Surrogate-model predictions

ML-r2SCAN+rVV10 run on Fm-3m Rb2TeCl6(111)/P-3m1 MgCl2(0001) junction finished: work of separation = 0.19 J/m²
ML-r2SCAN+rVV10 run on F-43m CdS(110) on I23 Bi12GeO20(110) finished: work of separation = 0.51 J/m²
ML-r2SCAN+rVV10 run on Cmcm La3TaO7(110)/P63mc ZnO(0001)A junction finished: work of separation = 2.26 J/m²
ML-r2SCAN+rVV10 run on Pm-3n Nb3Te(111) on P-3m1 TiTe2(0001) finished: work of separation = 1.88 J/m²
ML-r2SCAN+rVV10 run on P63/mmc Ti3AlC2(0001) on R-3 BiI3(01-12) (remark: this method failed a lab check: work of separation) finished: work of separation = 2.46 J/m²
ML-r2SCAN+rVV10 run on Fm-3m Al(100)/P-3m1 PtSe2(0001) junction finished: work of separation = 0.71 J/m²
ML-r2SCAN+rVV10 run on Fd-3m CoCr2O4(100)/Fd-3m Ge(100) junction finished: work of separation = 2.08 J/m²
ML-r2SCAN+rVV10 run on Pm-3m Ti3AlC(100)/Fm-3m Fe3Al(110) junction finished: work of separation = 3.81 J/m²
ML-r2SCAN+rVV10 run on Pm-3m Pd3Sn(100)/P21212 Pd7Se4(010) junction finished: work of separation = 2.46 J/m²
ML-r2SCAN+rVV10 run on Pm-3m LuPd(110) on P63/mmc AgAlO2(10-10) (remark: this method failed a lab check: work of separation) finished: work of separation = 2.02 J/m²
ML-r2SCAN+rVV10 run on P-6m2 WN(0001)/Pnma Pt3Ge2(100) junction finished: work of separation = 4.34 J/m²
ML-r2SCAN+rVV10 run on F-43m ZnS(110) on P4mm PbTiO3(100) finished: work of separation = 0.73 J/m²
ML-r2SCAN+rVV10 run on LaAlO3(10−14) (rhombohedral perovskite structure)–Li(110) interface (remark: this method failed a lab check: a work of adhesion's change between two substrates) finished: work of separation = 1.34 J/m²
ML-r2SCAN+rVV10 run on I4/mcm Co2B(101) on C2/m TaAs2(20-1) finished: work of separation = 2.78 J/m²
ML-r2SCAN+rVV10 run on P6/mmm ZrB2(0001)/Cmcm CaAg(001) junction finished: work of separation = 2.89 J/m²
ML-r2SCAN+rVV10 run on Pmmn TaNi3(100)/I4/mcm Ta2Ni(110) junction finished: work of separation = 5.78 J/m²
ML-r2SCAN+rVV10 run on P-3m1 PtTe2(0001)/P41212 SiO2(001) junction (remark: this method failed a lab check: work of separation) finished: work of separation = 0.68 J/m²
ML-r2SCAN+rVV10 run on Pm-3n Mo3Ge(111)/Fm-3m VN(100) junction finished: work of separation = 2.96 J/m²
ML-r2SCAN+rVV10 run on Cmcm CaAg(010) on P2/c MgWO4(110) (remark: this method failed a lab check: work of separation) finished: work of separation = 1.17 J/m²
ML-r2SCAN+rVV10 run on ZrO2(100) (polar orthorhombic hafnia structure)–Be(0001) interface (remark: this method failed a lab check: a work of adhesion's change between two substrates) finished: work of separation = 1.4 J/m²
ML-r2SCAN+rVV10 run on P-6m2 MoP(10-11)/P63/mmc Zn(10-10) junction finished: work of separation = 2.51 J/m²
ML-r2SCAN+rVV10 run on Im-3m Nb(111)/Fm-3m PaAs(100) junction finished: work of separation = 2.91 J/m²
ML-r2SCAN+rVV10 run on VN(001) (rock salt structure)–W(110) interface (remark: this method has passed no lab check, and failed one on pairs that react) finished: work of separation = 2.9 J/m²
ML-r2SCAN+rVV10 run on I4/mmm WSi2(001)/P-3m1 NiTe2(0001) junction finished: work of separation = 1.19 J/m²
ML-r2SCAN+rVV10 run on C2/m Y2Si2O7(110)/Fm-3m PbSe(110) junction finished: work of separation = 0.5 J/m²
ML-r2SCAN+rVV10 run on Pm-3m FeNi3(110)/Pm-3m Ni3Si(100) junction finished: work of separation = 4.5 J/m²
ML-r2SCAN+rVV10 run on Re(0001) on ReO3(110) (rhenium trioxide structure) (remark: this method has passed no lab check, and failed one on pairs that react) finished: work of separation = 1.56 J/m²
ML-r2SCAN+rVV10 run on C2 Ni5Ge3(100)/Cmcm NiB(010) junction finished: work of separation = 3.54 J/m²
ML-r2SCAN+rVV10 run on C2/m TiO(20-1)/Fm-3m GeTe(100) junction (remark: this method failed a lab check: work of separation) finished: work of separation = 1.7 J/m²
ML-r2SCAN+rVV10 run on Pnnm CuSe2(001)/Fm-3m Co(100) junction finished: work of separation = 3.09 J/m²
ML-r2SCAN+rVV10 run on Pm-3m NdZn(100)/R-3m Bi2Te2S(0001) junction (remark: this method failed a lab check: work of separation) finished: work of separation = 1.84 J/m²
ML-r2SCAN+rVV10 run on Pnma PdGe(111)/Fm-3m Ac(111) junction finished: work of separation = 2.7 J/m²